ML estimates for known or invented materials

LaSc2Bi2Te (P3m1) was studied in ML-DFT-r2SCAN, where its Drude plasma frequency calculated with r2SCAN equals 2.90 eV.
Hf3ScGaCu2O10 (I4/mmm) was studied in ML-evGW0, where its estimated VBM–CBM gap equals 2.73 eV.
AlAs0.5625Sb0.4375/Al0.375Ga0.625As0.5Sb0.5 on GaAs(001) was studied in ML-HSE06 with spin–orbit coupling (remark: this method failed a lab check), where its hole barrier from AlAs0.5625Sb0.4375 into Al0.375Ga0.625As0.5Sb0.5 equals -0.34 eV.
the Al (111)/1L WSSe (Se side down) junction was studied in ML-r²SCAN+rVV10, where its ideal work of separation (unrelaxed) equals 0.38 J/m^2.
Within ML-DFT-r2SCAN, amorphous Ta15.5Si14.2Ti2.6O58.2N9.5 (remark: a learned potential made the glass) is found to have a ΔEf of -2.63 eV atom⁻¹.
Within ML-DFT-r2SCAN, amorphous copper-palladium-zirconium-boron (55 at.% Cu, 13 at.% Pd, 11 at.% Zr and 21 at.% B) (remark: a learned potential made the glass; the modulus is about 15% above a fully relaxed glass's) is found to have an elastic modulus (E) of 110 GPa.
orthorhombic BaMgF4 (010)/monoclinic SrBi2O4 (100) was studied in ML-r²SCAN+rVV10 (remark: this method failed a lab check), where its work of separation equals 0.35 J/m^2.
A neutral vacancy on the O sublattice in PbMoO3 (Pm-3m) (O-rich limit) was studied in ML-DFT-r2SCAN, where its E_form equals 4.39 eV.
an amorphous Ta0.7P0.3O2.5/GaP gate stack was studied in ML-r²SCAN with hybrid band edges (remark: a learned potential made the glass; this method failed a lab check), where its electron barrier from GaP into Ta0.7P0.3O2.5 equals 0.85 eV.
Within ML-DFT-r2SCAN, AcLa7Co2Bi14O32F8 (P-1) is found to have a static dielectric constant of 33.1.
Within ML-DD-RSH-CAM, a native Sb interstitial in AlSbO4 (I4_1md) (remark: further charges may be stable) is found to have a (0/-1) acceptor level above the valence band of 5.19 eV.
CsKBi2O4 (Pm) was studied in ML-DFT-r2SCAN, where its bulk modulus K equals 24.6 GPa.
The (100) face of Ca5Ge2N6 (C2/m) (from the bulk band edges) was studied in ML-DFT-HSE06, where its E_vac − E_VBM equals 3.33 eV.
Within ML-DFT-PBEsol, AgTi15N8 (Imm2) is found to have an enthalpy of formation of -1.36 eV atom⁻¹.
Within ML-r²SCAN with HSE06 band edges, the ReSi/diamond (001) interface (remark: this method failed a lab check) is found to have an electron injection barrier of 4.61 eV.
AgCdTlS3 (C222) was studied in ML-TASK, where its estimated VBM–CBM gap equals 0.75 eV.
The Nb–Se antisite pair in Nb14Se5 (Pnma) (charge: 0) was studied in ML-DFT-r2SCAN, where its energy required to interchange two atoms on nearby lattice sites equals 1.73 eV.
Within ML-r²SCAN+rVV10, amorphous indium-carbon-hydrogen (27 at.% In, 66 at.% C and 7 at.% H, density 2.901 g/cm³) (remark: a learned potential made the glass) is found to have an energy of formation of 0.43 eV atom⁻¹.
Ti3Cu2 (P4/mbm) was studied in ML-DFT-r2SCAN, where its estimated VBM–CBM gap equals 0.00 eV.
Within ML-DFT-r2SCAN, the (110) face of Ta6Nb3Mo (P2_1/m) is found to have a WF of 4.18 eV.
Ti6NiAgRu2 (Pm-3n) was studied in ML-DFT-r2SCAN, where its shear modulus equals 66 GPa.
Within ML-DFT-r2SCAN, Zr8NbSi7O32 (I-4) is found to have a shear modulus of 92 GPa.
Within ML-DD-RSH-CAM, a vacancy on the As sublattice in Cd2Si2AsP3 (C2) (remark: further charges may be stable) is found to have a (0/-1) acceptor level above the valence band of 0.83 eV.
Within ML-DFT-r2SCAN, LaPSb2Se6 (P21/c) is found to have an enthalpy of formation of -0.71 eV atom⁻¹.
Within ML-DFT-HSE06, Y2Fe7Bi7O24 (R3) is found to have an estimated VBM–CBM gap of 3.32 eV.
F vacancy (V_F) diffusion in Ga2(AsO4)F (Cmc2_1) (ion charge: -1, path: the easiest) was studied in ML-r²SCAN on a learned potential's paths, where its diffusion energy barrier equals 1.22 eV.
Within ML-DFT-r2SCAN, the Mg–Se antisite pair in Mg5SeS4 (R3m) (charge: 0) is found to have an energy required to interchange two atoms on nearby lattice sites of 7.50 eV.
The (10-11) face of GaInAs2 (R3m) was studied in an ML model of the study of adsorption in HSE06 (starting from r²SCAN+rVV10's structures), where its HSE06 adsorption energy of H equals 0.30 eV.
Within ML-DFT-r2SCAN, MgSiNiO4 (Pbcn) is found to have an average lattice thermal conductivity κL at 300 K without isotope scattering (Boltzmann transport equation, r2SCAN) of 9.9 W/m-K.
Within ML-r²SCAN+U, PbCr2O4 (I4_1/amd) is found to have an effective mass of holes of 2.79 mₑ.
Within ML-r²SCAN+rVV10, orthorhombic NiGe (101)/rhombohedral PdCoO2 (0001) (remark: this method failed a lab check) is found to have a work of separation of 4.32 J/m^2.
Within ML-r²SCAN+U, Cs4Fe2Cu2O7 (P2_1) is found to have an estimated VBM–CBM gap of 1.84 eV.